Output of a DFT surrogate (not first-principles results).

ML-HSE run on monoclinic Zr2Hg3OsS6Cl10 [No. 14] finished: ε∞ = 4.2
ML-r²SCAN run on tetragonal ScSiF7 [No. 85] finished: ε∞ = 2.3
ML-HSE run on monoclinic K3AlO3 [No. 12] finished: ε∞ = 2.5
ML-HSE run on K2GeS6O21 [P-3] finished: ε∞ = 2.3